Neural-network predictions.

ML-r2SCAN+rVV10 run on SrWO4(101)/SiO2(001) (I-42d) interface finished: interfacial dipole shift = -3.82 eV